Approximate values from a learned model for materials that may not exist (not simulated directly)

ML-r2SCAN predicts that a-SiO2/(La,Lu)Ox/a-HfO2 (La:Lu = 75:25 in the interlayer) (remark: a learned potential made the glass; this method failed a lab check; the HfO2 is largely crystalline) has a threshold-voltage change (ΔVTH) of -0.544 V.
ML-HSE06 gives Rb2AgZnF6 (I4/mmm) a high-frequency dielectric constant of 2.73.
ML-r2SCAN and HSE06 gives IrK2F6 (P-3m1) a low-frequency dielectric constant of 6.24.
ML-r2SCAN predicts that Au2Mg3Sc(001) surface (C2/m) has a surface formation energy of 0.91 J/m2.
ML-r2SCAN+rVV10, without spin-orbit coupling, averaged at 300 K, over all directions predicts that Si3Bi6Se10O5 (P1) has a direction-averaged hole mass of 1.05 m0.
ML-r2SCAN+rVV10 with HSE06 band edges predicts that 1L-WSi2N4 in contact with Pd (110) (remark: this method failed a lab check) has a barrier height ΦBn of 1.00 eV.
ML-r2SCAN gives a neutral platinum-site vacancy (V_Pt) in RuPtCu2O5 (Pm) (Pt-rich conditions) a defect formation energy of 1.03 eV.
ML-r2SCAN predicts that a-Al2O3-MgO-La2O3-SiO2 (29.8 mol% Al2O3, 12.1 mol% La2O3 and 7.1 mol% SiO2, balance MgO) (remark: a learned potential made the glass) has an estimated band gap including tail states of 3.94 eV.